Formula & Space group & System & Method & Remark & Result \\
\hline
Sb$_{2}$S$_{3}$ & Pbcn & Co$_\text{i}$ defect, growth conditions most conducive to defect formation & ML-r2SCAN with HSE06 band edges & further charges may be stable & formation energy with Fermi level in mid gap 1.13 eV \\
BaMgS2 & C2/c & - & ML-HSE06 & - & predicted band gap 3.57 eV \\
In$_{x}$Al$_{1-x}$As (x = 0.8125)/CdS$_{1-x}$Se$_{x}$ (x = 0.3125) heterostructure grown on Zn$_{0.625}$Cd$_{0.375}$Se(001) & - & - & ML-HSE06+SOC & this method failed a lab check & hole barrier from the first layer into the second 1.15 eV \\
Fd-3m MgSc2S4(110) on R-3m Bi2Te3(0001), fit 2 & - & - & ML-r2SCAN+rVV10 with HSE06 band edges & - & valence offset (film less substrate) -1.05 eV \\
CsCdCl$_{3}$ & P6$_{3}$/mmc & Cd$_\text{Cs}$ defect & ML-HSE06 & further charges may be stable & transition level above valence band (0/-1) 3.35 eV \\
Y$_{3}$NS$_{2}$ & Immm & - & ML-r2SCAN & - & plasma frequency 4.79 eV \\
LaPtPO$_{6}$ & Pna2$_{1}$ & - & ML-r2SCAN & - & formation energy -2.27 eV/atom \\
Re$_{2}$ZnN(10-10) & P6$_{3}$/mmc & - & ML-PBEsol & - & work function 4.88 eV \\